Machine-learning estimates, not calculations

{"compound": "Na2S (110) [Fm-3m]/Mg2Sn (110) [Fm-3m] junction", "method": "ML-predicted r²SCAN+rVV10", "work of separation [J m⁻²]": 1.1}
{"compound": "CdO (100) [Fm-3m]/NdPO4 (001) [P21/c] junction", "method": "ML-predicted r²SCAN+rVV10", "work of separation [J m⁻²]": 0.8}
{"compound": "Nb5N6 (0001) [P63/mcm]/Pr2O2S (0001) [P-3m1] junction", "method": "ML-predicted r²SCAN+rVV10", "remark": "this method failed a lab check: work of separation", "work of separation [J m⁻²]": 1.5}
{"compound": "Bi4Se3 (0001) [R-3m]/Cr5B3 (112) [I4/mcm] junction", "method": "ML-predicted r²SCAN+rVV10", "work of separation [J m⁻²]": 2.9}
{"compound": "Ca (111) on a NaF (001) substrate", "method": "ML-predicted r²SCAN+rVV10", "remark": "this method failed a lab check: a work of adhesion's change between two substrates", "work of separation [J m⁻²]": 0.4}
{"compound": "Immm RbO(011) on F-43m BN(110)", "method": "ML-predicted r²SCAN+rVV10", "work of separation [J m⁻²]": 0.6}
{"compound": "CuGaSe2 (110) [I-42d]/YSF (10-10) [P63/mmc] junction", "method": "ML-predicted r²SCAN+rVV10", "work of separation [J m⁻²]": 0.6}
{"compound": "P4/mmm CuAu(001) on Fm-3m Pd(111)", "method": "ML-predicted r²SCAN+rVV10", "work of separation [J m⁻²]": 3.9}
{"compound": "I-42m Cu2ZnGeSe4(001) on P4/nmm CaHI(001)", "method": "ML-predicted r²SCAN+rVV10", "work of separation [J m⁻²]": 0.3}
{"compound": "CoSi (110) [P213]/Co (110) [Fm-3m] junction", "method": "ML-predicted r²SCAN+rVV10", "work of separation [J m⁻²]": 4.6}
{"compound": "AlGaAs2 (001) [P-4m2] [zincblende (100)]/AlP (100) [F-43m] junction", "method": "ML-predicted r²SCAN+rVV10", "work of separation [J m⁻²]": 1.7}
{"compound": "Ni3Si (100) [Pm-3m]/Nb3Sn (100) [Pm-3n] junction", "method": "ML-predicted r²SCAN+rVV10", "work of separation [J m⁻²]": 4.5}
{"compound": "F-43m AlP(110) on Pnma Sb2S3(100)", "method": "ML-predicted r²SCAN+rVV10", "work of separation [J m⁻²]": 0.5}
{"compound": "Pm-3m ScRh3(100) on Fm-3m LuS(100)", "method": "ML-predicted r²SCAN+rVV10", "work of separation [J m⁻²]": 3.5}
{"compound": "P4/nmm LaOCl(001) on F-43m InSb(100)", "method": "ML-predicted r²SCAN+rVV10", "work of separation [J m⁻²]": 0.2}
{"compound": "Rh (111) on a NaCl (110) substrate", "method": "ML-predicted r²SCAN+rVV10", "remark": "this method failed a lab check: a work of adhesion's change between two substrates", "work of separation [J m⁻²]": 0.6}
{"compound": "Pt (001) on a VN (001) substrate", "method": "ML-predicted r²SCAN+rVV10", "remark": "this method has passed no lab check, and failed one on pairs that react", "work of separation [J m⁻²]": 2.7}
{"compound": "ZrOS (110) [P213]/CdS (110) [F-43m] junction", "method": "ML-predicted r²SCAN+rVV10", "work of separation [J m⁻²]": 1.2}
{"compound": "W (111) [Pm-3n]/CaZn2P2 (0001) [P-3m1] junction", "method": "ML-predicted r²SCAN+rVV10", "remark": "this method failed a lab check: work of separation", "work of separation [J m⁻²]": 3.5}
{"compound": "Nb2AlC (0001) [P63/mmc]/NbN (10-11) [P-6m2] junction", "method": "ML-predicted r²SCAN+rVV10", "work of separation [J m⁻²]": 4.4}
{"compound": "Pm-3m LaPd3(100) on P42/mnm ZnF2(100)", "method": "ML-predicted r²SCAN+rVV10", "remark": "this method failed a lab check: work of separation", "work of separation [J m⁻²]": 1.5}
{"compound": "HoRh (110) [Pm-3m]/InGaP2 (112) [P-4m2] [zincblende (110)] junction", "method": "ML-predicted r²SCAN+rVV10", "remark": "this method failed a lab check: work of separation", "work of separation [J m⁻²]": 2.3}
{"compound": "P63/mmc Co(0001) on Pmn21 WTe2(001)", "method": "ML-predicted r²SCAN+rVV10", "work of separation [J m⁻²]": 1.1}
{"compound": "CuGaSe2 (110) [I-42d]/GeO2 (110) [P42/mnm] junction", "method": "ML-predicted r²SCAN+rVV10", "work of separation [J m⁻²]": 0.4}
{"compound": "La (001) on a corundum-structured Al2O3 (01−12) substrate", "method": "ML-predicted r²SCAN+rVV10", "remark": "this method failed a lab check: a work of adhesion's change between two substrates", "work of separation [J m⁻²]": 1.5}
{"compound": "Rh (110) [Fm-3m]/Sr3P4 (100) [Fdd2] junction", "method": "ML-predicted r²SCAN+rVV10", "remark": "this method failed a lab check: work of separation", "work of separation [J m⁻²]": 3.6}
{"compound": "Pm-3m VIr3(110) on Pm-3m ZrRu(110)", "method": "ML-predicted r²SCAN+rVV10", "work of separation [J m⁻²]": 5.3}
{"compound": "PdGa (110) [P213]/TaTe4 (100) [P4/mcc] junction", "method": "ML-predicted r²SCAN+rVV10", "work of separation [J m⁻²]": 1.1}
{"compound": "Mo (110) [Im-3m]/TaNi2 (112) [I4/mmm] junction", "method": "ML-predicted r²SCAN+rVV10", "work of separation [J m⁻²]": 5.1}
{"compound": "Pd (111) on a KBr (001) substrate", "method": "ML-predicted r²SCAN+rVV10", "remark": "this method failed a lab check: a work of adhesion's change between two substrates", "work of separation [J m⁻²]": 0.6}
{"compound": "Zn(0001) on Li2O(111) (antifluorite structure)", "method": "ML-predicted r²SCAN+rVV10", "remark": "this method failed a lab check: a work of adhesion's change between two substrates", "work of separation [J m⁻²]": 0.5}
{"compound": "P63/mcm Zr5Al3C(0001) on I222 Ag2BaSnS4(100)", "method": "ML-predicted r²SCAN+rVV10", "remark": "this method failed a lab check: work of separation", "work of separation [J m⁻²]": 2.5}